Li<sub>3</sub>Ta<sub>4</sub>Po<sub>12</sub> [Im-3] by ML-r²SCAN -> room-temperature resistivity 186 μΩ-cm
Ni<sub>7</sub>Co [Fm-3m] by ML-PBEsol -> room-temperature resistivity 2.44 μΩ-cm
Zr6ZnS2 [P-62m] by ML-r²SCAN -> room-temperature resistivity 77 μΩ-cm
SrCaSn<sub>2</sub>PdAu [Cm] by ML-PBEsol + spin-orbit coupling -> room-temperature resistivity 26.6 μΩ-cm
SrCaNi<sub>4</sub>Sb<sub>2</sub> [P-1] by ML-r²SCAN -> room-temperature resistivity 28.4 μΩ-cm
Ir<sub>2</sub>SiO<sub>6</sub> [P6<sub>3</sub>/mcm] by ML-r²SCAN -> room-temperature resistivity 38.4 μΩ-cm
BaCrVOS<sub>2</sub> [Imma] by ML-r²SCAN -> room-temperature resistivity 86 μΩ-cm
CoAlB [C2/m] by ML-PBEsol -> room-temperature resistivity 19.4 μΩ-cm
GdRu<sub>2</sub>B<sub>2</sub> [Fddd] by ML-PBEsol -> room-temperature resistivity 53 μΩ-cm
Ca3In [Pm-3m] by ML-r²SCAN -> room-temperature resistivity 35.2 μΩ-cm
Mg4AlBi3TePt [P21/m] by ML-PBEsol + spin-orbit coupling -> room-temperature resistivity 60 μΩ-cm
As<sub>8</sub>Se<sub>3</sub> [R-3m] by ML-r²SCAN -> room-temperature resistivity 69 μΩ-cm
TbBe13 [Fm-3c] by ML-PBEsol -> room-temperature resistivity 12.5 μΩ-cm
ZnCo<sub>3</sub> [Fm-3m] by ML-PBEsol -> room-temperature resistivity 5.2 μΩ-cm
Ag<sub>6</sub>MgSn [Amm2] by ML-r²SCAN -> room-temperature resistivity 8.4 μΩ-cm
CuCoF<sub>2</sub> [P-3m1] by ML-r²SCAN -> room-temperature resistivity 23.4 μΩ-cm